1. Al₀.₁₈₇₅In₀.₈₁₂₅As/GaAs heterojunction on MgSe₀.₉₃₇₅Te₀.₀₆₂₅(001): ML-HSE06 + spin-orbit coupling (remark: this method failed a lab check) hole barrier from the first layer into the second -0.25 eV
2. AlP/Sn₀.₀₆₂₅Si₀.₉₃₇₅ heterojunction on GaAs(110): ML-HSE06 + spin-orbit coupling (remark: this method failed a lab check) hole barrier from the first layer into the second -0.94 eV
3. GaP₀.₃₁₂₅As₀.₆₈₇₅/Zn₀.₄₃₇₅Mg₀.₅₆₂₅S₀.₅₆₂₅Te₀.₄₃₇₅ heterojunction on GaAs(001): ML-HSE06 + spin-orbit coupling (remark: this method failed a lab check) hole barrier from the first layer into the second 0.49 eV
4. Ga₀.₁₈₇₅In₀.₈₁₂₅As/In₀.₈₁₂₅Al₀.₁₈₇₅As₀.₇₅P₀.₂₅ heterojunction on CdS(110): ML-HSE06 + spin-orbit coupling (remark: this method failed a lab check) hole barrier from the first layer into the second 0.24 eV
5. Ge/Ga₀.₅Al₀.₅As heterojunction on GaAs(001): ML-HSE06 + spin-orbit coupling (remark: this method failed a lab check) hole barrier from the first layer into the second 0.90 eV
6. In₀.₁₂₅Al₀.₆₂₅Ga₀.₂₅As₀.₂₅Sb₀.₇₅/Al₀.₅Ga₀.₅As₀.₁₈₇₅Sb₀.₈₁₂₅ heterojunction on GaSb(001): ML-HSE06 + spin-orbit coupling (remark: this method failed a lab check) hole barrier from the first layer into the second -0.10 eV
7. In0.1875Al0.125Ga0.6875As/AlAs0.875Sb0.125 on GaAs(001): ML-HSE06 + spin-orbit coupling (remark: this method failed a lab check) hole barrier from the first layer into the second 0.28 eV
8. In0.6875Al0.3125As/In0.625Al0.375As on ZnTe(001): ML-HSE06 + spin-orbit coupling (remark: this method failed a lab check) hole barrier from the first layer into the second 0.02 eV